Machine-learning estimates, not calculations

When a Hf atom occupying a Si site beside an As atom occupying an O site in α-quartz SiO2 (space group P3221) is calculated with ML-predicted HSE06, the binding energy (positive if they attract) (Fermi level at the conduction band's bottom) is 0.41 eV.

When Fe_C with a neighbouring V_C in charge state -2 in SiC (4H) is calculated with ML-r2SCAN, the long-range migration barrier is 4.02 eV.